Neural-network predictions:

crystal  symmetry  system  functional  remark  result
lithium zinc arsenide  P6₃/mmc, No. 194  (0001) surface plane  ML-r2SCAN+rVV10  -  E_vac − E_VBM 3.06 eV
4H-SiC(000-1) contacted by Hf₂Ga₃  -  -  ML-r2SCAN with HSE06 band edges  this method failed a lab check  n-type Schottky barrier height 1.34 eV
Ir(111)/tugarinovite-type WO₂(100) interface  -  -  ML-r2SCAN+rVV10  this method failed a lab check  work of separation W_sep 2.21 J/m²
hafnium metal  P6₃/mmc, No. 194  single titanium impurity atom  ML-r2SCAN meta-GGA  -  solution enthalpy referenced to the pure solute element 0.21 eV
SbTa₃Te₇W₂₁  P-1, No. 2  -  ML-r2SCAN meta-GGA  -  electrical resistivity at 300 K 64 μΩ·cm
non-crystalline Al18.2Si14Y5.7O59.1N3.1  -  -  ML-HSE06 hybrid DFT  a learned potential made the glass  predicted Eg (with band tails) 5.04 eV
Cd2SeS  I-42d  -  ML-r2SCAN+rVV10  -  effective mass (holes) 0.86 m_0
amorphous 92.5ZrO₂·7.5Ta₂O₅  -  -  ML-r2SCAN+rVV10  a learned potential made the glass  ρ 5.96 g/cm3
BeGa2Te4  I-4  -  ML-r2SCAN meta-GGA  -  r2SCAN-BTE orientationally averaged lattice thermal conductivity at room temperature in the isotopically pure limit 7.8 W/mK
ZrTe2S  P21/m  -  ML-r2SCAN+rVV10  -  modulus of elasticity in shear 17.9 GPa
amorphous 44.9Ga₂O₃·42.5SnO₂·12.6In₂O₃  -  -  ML-r2SCAN+rVV10  a learned potential made the glass  elastic modulus 123 GPa
LaAu5S4  P-1  -  ML-r2SCAN meta-GGA  -  total (electronic + ionic) dielectric constant 13.5